formula, functional, specific interfacial energy [J/m^2]
BP (001)–PdPb2 interface, ML-r²SCAN, 0.9
Ho on c-BN(001), ML-r²SCAN, 0.8
4H-SiC (000-1)–AuCu3 interface, ML-r²SCAN, 1.6
4H-SiC (0001)–Sc2Pt interface, ML-r²SCAN, 1.2
diamond (111)–Nb3Os interface, ML-r²SCAN, 3.3
ErSb on O-terminated diamond(110), ML-r²SCAN, -2.5
ZnS (110)–Cr3Si interface, ML-r²SCAN, 2.1
Ga2AsP (110)–YGa2 interface, ML-r²SCAN, 0.4
ZnO (10-10)–VSb2 interface, ML-r²SCAN, 0.6
CdSe (0001)–PdIn interface, ML-r²SCAN, 0.6
HfB2 on Ge(111), ML-r²SCAN, 1.9
InAlAs2 (110)–ZrNi2Si2 interface, ML-r²SCAN, 1.2